Estimates, from a fitted model

So the ML-estimated elastic stiffness constant C11 of Al0.72Sc0.28N is 320 GPa.
So the ML-estimated energy gap of calcium tin selenide (Ca0.52Sn0.48Se) is 1.11 electronvolts.
So the ML-estimated energy gap of lanthanum yttrium hydride (La0.9Y0.1H3) is 1.85 electronvolts.
So the ML-estimated electron affinity of sodium vanadium nitride (NaVN2) is 3.34 eV.
So the ML-estimated energy gap of Zr2Hg3P3Se13 is 2.24 electronvolts.
So the ML-estimated energy gap of aluminum bromide (AlBr) is 2.17 electronvolts.
So the ML-estimated energy gap of rubidium vanadium sodium sulfide (Rb2VNaS4) is 1.99 electronvolts.
So the ML-estimated T_m of K3LaI6 is 780 kelvin.
So the ML-estimated energy gap of Fe(NCO)2 is 3.59 electronvolts.
So the ML-estimated energy gap of Ba2Li2Sb2H2S7 is 3.49 electronvolts.
So the ML-estimated thermal conductivity κ of Zr3ScVCoSb3 is 1.91 W m⁻¹ K⁻¹.
So the ML-estimated Poisson's ratio ν of Gd0.8Pr0.2TiSi is 0.25.